# Approximate values from a learned model for known or invented materials (not first-principles results)

Crystal  Functional  Remark  Separation work [J/m²]
V(110)–Ti-terminated Ti₅Si₃(0001) interface  ML-r2SCAN+rVV10  this method failed a lab check  4.0
NiAl(110)–ZrN(001) interface  ML-r2SCAN+rVV10  this method failed a lab check  2.4
Pd(001)–V₂C(110) interface  ML-r2SCAN+rVV10  this method failed a lab check  4.6
Na(110)–ZrC(110) interface  ML-r2SCAN+rVV10  this method failed a lab check  1.5